Within ML-r2SCAN+rVV10 with HSE06 band edges, an orthorhombic Si2N2O(010)/hexagonal BaAl2O4(0001) heterostructure is found to have a valence band offset ΔEv (positive if lower in BaAl2O4) of 1.2 eV.